formula & symmetry & case & method & remark & result \\
\hline
MgBiLaSiO$_{6}$ & P2$_{1}$, #4 & - & ML-r²SCAN & - & heat of formation -2.79 eV per atom \\
monocalcium gallate & Pna2$_{1}$, #33 & Si on the Ga site & ML-r2SCAN with HSE06 band edges & further charges may be stable & (0/+1) level relative to the valence band maximum 4.92 eV \\
(10$\bar{1}$)-oriented GaRbSe$_{2}$ surface & C2/c, #15 & - & ML-r2SCAN+rVV10 & - & γ$_{surf}$ 0.26 J/m^2 \\
Sb & R-3m & dilute Zr solute & ML-r2SCAN+rVV10 & - & enthalpy of dissolution of the solute from its elemental form 0.27 eV \\
V$_{3}$Si(100) (Pm$\bar{3}$n) on a CaO(100) (Fm$\bar{3}$m) substrate & - & - & ML-r2SCAN+rVV10 & this method failed a lab check & work per unit area to separate the interface into two free surfaces 1.44 J/m^2 \\
Cmcm ScSi(001) on R-3 BaSnF6(11-20) & - & - & ML-r2SCAN+rVV10 & this method failed a lab check & work per unit area to separate the interface into two free surfaces 1.33 J/m^2 \\
NdCd(110) (Pm$\bar{3}$m) on a Pd(111) (Fm$\bar{3}$m) substrate & - & - & ML-r2SCAN+rVV10 & this method failed a lab check & work per unit area to separate the interface into two free surfaces 3.72 J/m^2 \\
CuAl3O5 & C2/m & (010) surface & ML-r²SCAN & - & ionisation energy 4.75 eV \\
Fm-3m Al(111) on I4/mmm Cs2HgO2(001) & - & - & ML-r2SCAN+rVV10 with HSE06 band edges & this method failed a lab check & φ$_{Bn}$ 2.68 eV \\
(113)-oriented SnGa$_{3}$Pd surface & P2$_{1}$/m, #11 & - & ML-r²SCAN & - & WF 4.31 eV \\
Sc$_{5}$Zr$_{2}$HfSmN$_{10}$ & C2/m, #12 & neutral vacancy on the Sc sublattice, Sc-rich regime & ML-r²SCAN & - & defect formation enthalpy ΔH$_{f}$ 8.80 eV \\
Ca$_{0.5}$Sr$_{0.5}$SnO$_{3}$/Pb$_{0.5}$Sr$_{0.5}$ZrO$_{3}$ heterostructure on SrHf$_{0.5}$Ti$_{0.5}$O$_{3}$(001) & - & - & an ML model of a dielectric-dependent hybrid + SOC & this method failed a lab check & electron barrier from Sr$_{0.5}$Ca$_{0.5}$SnO$_{3}$ into Sr$_{0.5}$Pb$_{0.5}$ZrO$_{3}$ 1.20 eV \\